Machine-learning estimates, not calculations

formula  functional  remark  work of separation [J m⁻²]
CsO (010) [Immm] covered by MgI2 (01-11) [P-3m1]  ML-estimated r²SCAN+rVV10  -  0.57
TaGe2 (10-11) [P6_222] covered by PtSi (101) [Pnma]  ML-estimated r²SCAN+rVV10  -  2.54
PtSi (100) [Pnma] covered by Ru (10-10) [P6_3/mmc]  ML-estimated r²SCAN+rVV10  -  4.17
KMgF3 (100) [Pm-3m] covered by LuNiSb (100) [F-43m]  ML-estimated r²SCAN+rVV10  -  0.63
Ba2TiO4 (10-1) [P2_1/c] covered by SrHBr (001) [P4/nmm]  ML-estimated r²SCAN+rVV10  -  0.56
Pmn21 Ag3PS4(100) on F-43m Li2AgSb(110)  ML-estimated r²SCAN+rVV10  -  0.99
P4/nmm BaHI(001) on I-42d SiO2(100)  ML-estimated r²SCAN+rVV10  -  0.87
SrF2 (110) [Fm-3m] covered by NdGa2 (10-11) [P6/mmm]  ML-estimated r²SCAN+rVV10  this method failed a lab check: work of separation  0.8
Co2MnSi (211) [Fm-3m] covered by YSi2 (103) [I4_1/amd]  ML-estimated r²SCAN+rVV10  -  3.22
Cd (10-10) [P6_3/mmc] covered by MgAu (100) [Pm-3m]  ML-estimated r²SCAN+rVV10  -  1.69
Cu2HgSiSe4 (010) [Pmn2_1] covered by Li3As (10-10) [P6_3/mmc]  ML-estimated r²SCAN+rVV10  -  0.48
Ibam Ba2ZnSb2(011) on Pbca ZnAs(100)  ML-estimated r²SCAN+rVV10  -  0.84